A fitted model's guesses for real and hypothetical materials (not first-principles results).

Calculations on an As<sub>Se</sub> center in tetragonal GeSe<sub>3</sub>Ti (P422, no. 89) with ML-r²SCAN+rVV10 with HSE06 band edges (remark: further charges may be stable) yield a (-1/0) thermodynamic transition level above the valence band edge of 0.03 eV. Calculations on O on P's site in Li4SrP2 (R-3m) with ML-DFT-HSE06 (remark: further charges may be stable) yield a (-1/0) thermodynamic transition level above the valence band edge of 1.81 eV. Calculations on a V<sub>Ag</sub> center in orthorhombic Ag<sub>3</sub>Fe<sub>5</sub>O<sub>13</sub>Si<sub>2</sub> (I222, no. 23) with ML-r²SCAN with HSE06 band edges (remark: further charges may be stable) yield a (-1/0) thermodynamic transition level above the valence band edge of 0.80 eV. Calculations on P on O's site in Ca3MgO4 (Cmmm) with ML-DFT-HSE06 (remark: further charges may be stable) yield a (-1/0) thermodynamic transition level above the valence band edge of 2.86 eV. With ML-r²SCAN+rVV10 with HSE06 band edges, we obtain for a Li<sub>Cd</sub> center in monoclinic Cd<sub>2</sub>HgSe<sub>3</sub> (Cc, no. 9) (remark: further charges may be stable) a (-1/0) thermodynamic transition level above the valence band edge of 0.01 eV. With ML-r²SCAN+rVV10 with HSE06 band edges, we obtain for a vacancy on the Ag sublattice in AgBe2GaTe4 (I-42m) (remark: further charges may be stable) a (-1/0) thermodynamic transition level above the valence band edge of 0.04 eV. Calculations on Y vacancy in Y2Ge3Te6 (C2/m) with ML-DD-RSH-CAM (remark: further charges may be stable) yield a (-1/0) thermodynamic transition level above the valence band edge of 0.00 eV. Calculations on a N<sub>O</sub> center in monoclinic Ca<sub>2</sub>O<sub>7</sub>Te<sub>2</sub> (Cm, no. 8) with ML-DFT-HSE06 (remark: further charges may be stable) yield a (-1/0) thermodynamic transition level above the valence band edge of 1.87 eV. Calculations on a P<sub>Bi</sub> center in rhombohedral BiTe<sub>6</sub>Y<sub>3</sub> (R-3m, no. 166) with ML-DFT-HSE06 (remark: further charges may be stable) yield a (-1/0) thermodynamic transition level above the valence band edge of 1.12 eV. With ML-r²SCAN with HSE06 band edges, we obtain for an Al<sub>Si</sub> center in tetragonal N<sub>6</sub>Si<sub>2</sub>Sr<sub>5</sub> (P4bm, no. 100) (remark: further charges may be stable) a (-1/0) thermodynamic transition level above the valence band edge of 0.53 eV. Calculations on Cs on Ba's site in BaGeF6 (R-3m) with ML-r²SCAN with HSE06 band edges (remark: further charges may be stable) yield a (-1/0) thermodynamic transition level above the valence band edge of 2.09 eV. Calculations on a Li<sub>Ca</sub> center in orthorhombic CaSe<sub>4</sub>Tl<sub>2</sub> (Fddd, no. 70) with ML-DD-RSH-CAM (remark: further charges may be stable) yield a (-1/0) thermodynamic transition level above the valence band edge of 0.19 eV. Calculations on a Li<sub>Mg</sub> center in trigonal Mg<sub>2</sub>O<sub>4</sub>Si (P-3m1, no. 164) with ML-r²SCAN with HSE06 band edges (remark: further charges may be stable) yield a (-1/0) thermodynamic transition level above the valence band edge of 1.84 eV. Calculations on an Y<sub>Cr</sub> center in zircon-type CrO<sub>4</sub>Y with ML-r²SCAN with HSE06 band edges (remark: further charges may be stable) yield a (-1/0) thermodynamic transition level above the valence band edge of 1.04 eV. Calculations on C on As's site in AlGe2Si2As (P3m1) with ML-DFT-HSE06 (remark: further charges may be stable) yield a (-1/0) thermodynamic transition level above the valence band edge of 0.06 eV. With ML-r²SCAN+rVV10 with HSE06 band edges, we obtain for vanadium on the Ba site in orthorhombic BaLu<sub>2</sub>Se<sub>4</sub> (Cmcm, no. 63) (remark: further charges may be stable) a (-1/0) thermodynamic transition level above the valence band edge of 1.80 eV. With ML-r²SCAN with HSE06 band edges, we obtain for a W<sub>Ta</sub> center in tetragonal O<sub>6</sub>Ta<sub>2</sub>Zn (P4<sub>2</sub>/mnm, no. 136) (remark: further charges may be stable) a (-1/0) thermodynamic transition level above the valence band edge of 3.67 eV. With ML-DFT-HSE06, we obtain for an As<sub>Te</sub> center in orthorhombic CaO<sub>8</sub>TeZr<sub>2</sub> (Cmmm, no. 65) (remark: further charges may be stable) a (-1/0) thermodynamic transition level above the valence band edge of 0.90 eV. Calculations on Cr on Er's site in NaErO2 (C2/c) with ML-DD-RSH-CAM (remark: further charges may be stable; 4f levels left out) yield a (-1/0) thermodynamic transition level above the valence band edge of 5.22 eV. Calculations on a Ga<sub>Si</sub> center in tetragonal GeP<sub>4</sub>SiZn<sub>2</sub> (I-4, no. 82) with ML-DFT-HSE06 (remark: further charges may be stable) yield a (-1/0) thermodynamic transition level above the valence band edge of 0.04 eV. With ML-DD-RSH-CAM, we obtain for Mg on Al's site in Ba3AlF9 (Pnma) (remark: further charges may be stable) a (-1/0) thermodynamic transition level above the valence band edge of 3.84 eV. With ML-DD-RSH-CAM, we obtain for Ni on Cd's site in MgCd3Te4 (P-43m) (remark: further charges may be stable) a (-1/0) thermodynamic transition level above the valence band edge of 1.77 eV. Calculations on Li on Ca's site in Ca4AuSb3 (Pnma) with ML-DFT-HSE06 (remark: further charges may be stable) yield a (-1/0) thermodynamic transition level above the valence band edge of 0.01 eV. With ML-r²SCAN with HSE06 band edges, we obtain for a Zn<sub>Cu</sub> center in monoclinic Ca<sub>2</sub>CuO<sub>3</sub>ScSe (P2<sub>1</sub>/c, no. 14) (remark: further charges may be stable) a (-1/0) thermodynamic transition level above the valence band edge of 2.51 eV. Calculations on a V<sub>Mg</sub> center in tetragonal CdMgO<sub>4</sub>Zn<sub>2</sub> (I-42m, no. 121) with ML-DFT-HSE06 (remark: further charges may be stable) yield a (-1/0) thermodynamic transition level above the valence band edge of 1.29 eV. Calculations on a Hf<sub>Be</sub> center in orthorhombic BeHf<sub>2</sub>O<sub>5</sub> (Cmcm, no. 63) with ML-r²SCAN with HSE06 band edges (remark: further charges may be stable) yield a (-1/0) thermodynamic transition level above the valence band edge of 5.44 eV. With ML-r²SCAN+rVV10 with HSE06 band edges, we obtain for Br vacancy in Ba3PbBr8 (I4/mmm) (remark: further charges may be stable) a (-1/0) thermodynamic transition level above the valence band edge of 3.96 eV. Calculations on V on Be's site in BeS (F-43m) with ML-r²SCAN with HSE06 band edges (remark: further charges may be stable) yield a (-1/0) thermodynamic transition level above the valence band edge of 4.04 eV. Calculations on a Ni<sub>In</sub> center in orthorhombic Al<sub>4</sub>InP<sub>5</sub> (Imm2, no. 44) with ML-r²SCAN+rVV10 with HSE06 band edges (remark: further charges may be stable) yield a (-1/0) thermodynamic transition level above the valence band edge of 0.99 eV. With ML-DD-RSH-CAM, we obtain for a Mg<sub>Ga</sub> center in rhombohedral Ga<sub>3</sub>O<sub>7</sub>P (R3m, no. 160) (remark: further charges may be stable) a (-1/0) thermodynamic transition level above the valence band edge of 2.70 eV. With ML-r²SCAN+rVV10 with HSE06 band edges, we obtain for a F<sub>Te</sub> center in monoclinic Mg<sub>3</sub>SeTe<sub>2</sub> (Cc, no. 9) (remark: further charges may be stable) a (-1/0) thermodynamic transition level above the valence band edge of 2.49 eV. Calculations on a Br<sub>Se</sub> center in monoclinic GeIrSe (P2<sub>1</sub>, no. 4) with ML-DD-RSH-CAM (remark: further charges may be stable) yield a (-1/0) thermodynamic transition level above the valence band edge of 0.85 eV.